Estimated by a model fitted to DFT

ML-r2SCAN+rVV10 gives Cu(111) grown on InI(001) (remark: this method failed a lab check: work of separation) a work of separation of 0.84 J/m².
ML-r2SCAN+rVV10 gives LaSb(100) grown on Zn2V2O7(021) (remark: this method failed a lab check: work of separation) a work of separation of 1.03 J/m².
ML-r2SCAN+rVV10 gives tetragonal ZrO2(100) grown on La2O2S(0001) a work of separation of 1.82 J/m².
ML-r2SCAN+rVV10 predicts that P63/mmc Lu(10-11) on I-42m Cu2ZnGeSe4(101) (remark: this method failed a lab check: work of separation) has a work of separation of 3.23 J/m².
ML-r2SCAN+rVV10 predicts that P4/mmm BaNb7O9(001) on Fm-3m TbAs(100) has a work of separation of 1.7 J/m².
ML-r2SCAN+rVV10 gives Nb2Se3(10-1) grown on 4H SiC(11-20) (remark: this method failed a lab check: work of separation) a work of separation of 0.61 J/m².
ML-r2SCAN+rVV10 gives β-W(100) grown on Zr2Ni(101) a work of separation of 4.84 J/m².
ML-r2SCAN+rVV10 gives R-3m Ba3P2O8(0001) on P-3m1 Ba5Ta4O15(0001) a work of separation of 1.4 J/m².
ML-r2SCAN+rVV10 gives V3Sb(111) grown on Ti5Si4(100) a work of separation of 4.34 J/m².
ML-r2SCAN+rVV10 predicts that AlB2-type YSi2(10-10) grown on Ru(10-11) has a work of separation of 4.21 J/m².
ML-r2SCAN+rVV10 gives P21/m MoTe2(001) on P21/m Nb2Se3(10-1) a work of separation of 0.37 J/m².
ML-r2SCAN+rVV10 predicts that LiO(11-20) grown on K3AuO(110) has a work of separation of 1.18 J/m².
ML-r2SCAN+rVV10 predicts that Ag2F(10-10) grown on HfSi2(010) has a work of separation of 2.77 J/m².
ML-r2SCAN+rVV10 predicts that YGe3(021) grown on Cu(100) has a work of separation of 2.3 J/m².
ML-r2SCAN+rVV10 predicts that Fm-3m HfO2(110) on F-43m LiZnN(110) has a work of separation of 3.07 J/m².
ML-r2SCAN+rVV10 predicts that the Ta2O5(110) (B-type pentoxide type)/Ru(0001) interface (remark: this method failed a lab check: a work of adhesion's change between two substrates) has a work of separation of 1.48 J/m².